Estimates for ideal, clean interfaces

According to ML-predicted r2SCAN+rVV10, a tetragonal Ta5Si3(110)/tetragonal HfGeO4(001) stack (remark: this method failed a lab check: work of separation) has a work of interfacial separation of 2.5 J/m^2.
According to ML-predicted r2SCAN+rVV10, a tetragonal TiAl3(101)/monoclinic ZnWO4(010) stack (remark: this method failed a lab check: work of separation) has a work of interfacial separation of 1.8 J/m^2.
At the ML-predicted r2SCAN+rVV10 level, an orthorhombic MoGe2(001)/cubic Co2MnGa(110) stack shows a work of interfacial separation of 3.4 J/m^2.
At the ML-predicted r2SCAN+rVV10 level, Pm-3m TmIn3(100) on P63/mmc Re(0001) shows a work of interfacial separation of 3.3 J/m^2.
According to ML-predicted r2SCAN+rVV10, Pmmn Cu3Sn(100) on C2/m NbSb2(20-1) has a work of interfacial separation of 1.6 J/m^2.
At the ML-predicted r2SCAN+rVV10 level, a trigonal BeF2(10-11)/cubic CdTe(110) stack shows a work of interfacial separation of 0.5 J/m^2.
At the ML-predicted r2SCAN+rVV10 level, an orthorhombic Pd2B(010)/cubic NbN(100) stack shows a work of interfacial separation of 1.9 J/m^2.
According to ML-predicted r2SCAN+rVV10, a tetragonal Mo5Ge3(101)/rhombohedral Ti2O3(01-12) stack has a work of interfacial separation of 2.3 J/m^2.
At the ML-predicted r2SCAN+rVV10 level, a cubic ScRh3(110)/hexagonal BN(0001) stack (remark: this method failed a lab check: work of separation) shows a work of interfacial separation of 0.9 J/m^2.
According to ML-predicted r2SCAN+rVV10, a monoclinic CoGe(100)/orthorhombic CaAg(010) stack has a work of interfacial separation of 2.2 J/m^2.
According to ML-predicted r2SCAN+rVV10, a cubic Ca3SnO(110)/rhombohedral NaInSe2(10-14) stack has a work of interfacial separation of 1.1 J/m^2.
At the ML-predicted r2SCAN+rVV10 level, an orthorhombic Cr3C2(100)/orthorhombic Ca3Ti2O7(100) stack (remark: this method failed a lab check: work of separation) shows a work of interfacial separation of 1.5 J/m^2.
According to ML-predicted r2SCAN+rVV10, a hexagonal Tl(0001)/hexagonal Co(10-10) stack has a work of interfacial separation of 2.1 J/m^2.
According to ML-predicted r2SCAN+rVV10, a tetragonal Mo2N(001)/tetragonal WB(112) stack has a work of interfacial separation of 4.5 J/m^2.
According to ML-predicted r2SCAN+rVV10, a La(001) coating on BaO-terminated BaZrO3(001) (remark: this method failed a lab check: a work of adhesion's change between two substrates) has a work of separation (WoS) of 1.1 J/m^2.
According to ML-predicted r2SCAN+rVV10, Pm-3m YPd3(100) on Fd-3m Co3O4(100) (remark: this method failed a lab check: work of separation) has a work of interfacial separation of 4.4 J/m^2.
At the ML-predicted r2SCAN+rVV10 level, a cubic HfRu(110)/orthorhombic PbBr2(101) stack (remark: this method failed a lab check: work of separation) shows a work of interfacial separation of 1.4 J/m^2.
At the ML-predicted r2SCAN+rVV10 level, C2/m CuAl(001) on P42/mnm CoGa3(001) shows a work of interfacial separation of 2.6 J/m^2.
According to ML-predicted r2SCAN+rVV10, Pm-3m YMg(110) on Fm-3m Al(111) has a work of interfacial separation of 2.2 J/m^2.
At the ML-predicted r2SCAN+rVV10 level, a cubic LiZn(111)/cubic Pt(111) stack shows a work of interfacial separation of 3.3 J/m^2.
At the ML-predicted r2SCAN+rVV10 level, an orthorhombic PtSi(011)/hexagonal Cd(0001) stack shows a work of interfacial separation of 1.5 J/m^2.
At the ML-predicted r2SCAN+rVV10 level, a cubic Cu3Au(111)/cubic Cr3Si(111) stack shows a work of interfacial separation of 3.5 J/m^2.
According to ML-predicted r2SCAN+rVV10, a cubic PdSb2(100)/cubic Li2AgSb(100) stack (remark: this method failed a lab check: work of separation) has a work of interfacial separation of 1 J/m^2.
At the ML-predicted r2SCAN+rVV10 level, a tetragonal TiAl3(101)/tetragonal ZrO2(101) stack (remark: this method failed a lab check: work of separation) shows a work of interfacial separation of 1.6 J/m^2.
According to ML-predicted r2SCAN+rVV10, a tetragonal MnPt(001)/cubic Pd(110) stack has a work of interfacial separation of 4.3 J/m^2.
At the ML-predicted r2SCAN+rVV10 level, a cubic Y2C3(110)/tetragonal Mo5Si3(110) stack shows a work of interfacial separation of 2.9 J/m^2.
At the ML-predicted r2SCAN+rVV10 level, a cubic YMg(100)/tetragonal LaCuOSe(100) stack (remark: this method failed a lab check: work of separation) shows a work of interfacial separation of 2.1 J/m^2.
According to ML-predicted r2SCAN+rVV10, a cubic Au(100)/tetragonal TaO2(101) stack has a work of interfacial separation of 2 J/m^2.
According to ML-predicted r2SCAN+rVV10, I-42m V3S(110) on Fm-3m NdSe(100) has a work of interfacial separation of 1.8 J/m^2.
At the ML-predicted r2SCAN+rVV10 level, P4/mbm Mo3B2(201) on Fd-3m ZnGa2O4(110) (remark: this method failed a lab check: work of separation) shows a work of interfacial separation of 2.2 J/m^2.
According to ML-predicted r2SCAN+rVV10, a cubic BaSnO3(110)/orthorhombic Na2S5(110) stack has a work of interfacial separation of 0.8 J/m^2.
According to ML-predicted r2SCAN+rVV10, a cubic Co2MnAl(100)/monoclinic Pt5Se4(001) stack has a work of interfacial separation of 2.7 J/m^2.